Machine-learning estimates, not calculations

{"formula": "hexagonal Mg(10-10)/orthorhombic Cu2ZnSiS4(110)", "xc": "ML-predicted r²SCAN+rVV10", "remark": "this method failed a lab check: work of separation", "work of separation W_sep [J/m2]": 0.76}
{"formula": "trigonal ZrTe2(0001)/cubic MgAu(111)", "xc": "ML-predicted r²SCAN+rVV10", "work of separation W_sep [J/m2]": 0.87}
{"formula": "tetragonal NbPd3(112)/hexagonal ThNi2(0001)", "xc": "ML-predicted r²SCAN+rVV10", "work of separation W_sep [J/m2]": 3.93}
{"formula": "cubic Ni(100)/cubic HfN(100)", "xc": "ML-predicted r²SCAN+rVV10", "work of separation W_sep [J/m2]": 3.41}
{"formula": "Im-3m W(110) on Pnma BaCl2(001)", "xc": "ML-predicted r²SCAN+rVV10", "remark": "this method failed a lab check: work of separation", "work of separation W_sep [J/m2]": 0.66}
{"formula": "P6322 Ni3N(0001) on Pm-3m KTaO3(110)", "xc": "ML-predicted r²SCAN+rVV10", "remark": "this method failed a lab check: work of separation", "work of separation W_sep [J/m2]": 1.38}
{"formula": "orthorhombic Ir3Si4(100)/tetragonal ZnSnP2(100)", "xc": "ML-predicted r²SCAN+rVV10", "remark": "this method failed a lab check: work of separation", "work of separation W_sep [J/m2]": 1.86}
{"formula": "Im-3m W(111) on F-43m AgI(111)B", "xc": "ML-predicted r²SCAN+rVV10", "remark": "this method failed a lab check: work of separation", "work of separation W_sep [J/m2]": 1.85}